Surrogate-model predictions

{"compound": "m-ZrO2", "system": "Mg-on-Zr substitution adjacent to an empty Zr lattice site", "method": "surrogate HSE06", "energy gain upon Mg_Zr(-2) + v_Zr(-2) → Mg_Zr–v_Zr(-4) [eV]": 0.16}
{"compound": "rutile SnO2", "system": "interstitial Co next to interstitial H", "method": "ML-HSE06", "binding energy (attraction positive) for Co_i(+3) + H_i(+1) → Co_i–H_i(+4) [eV]": -0.94}
{"compound": "rhombohedral LaAlO3", "system": "As_O-N_O complex", "method": "ML-HSE06", "fixed-charge binding energy (q = +6) [eV]": 1.22}
{"compound": "CuAu-I ordered InGaAs2", "space_group": "P-4m2", "system": "Ti_In-V_As complex, an ordered alloy", "method": "ML-HSE06", "pair binding energy at total charge 0 [eV]": -0.08}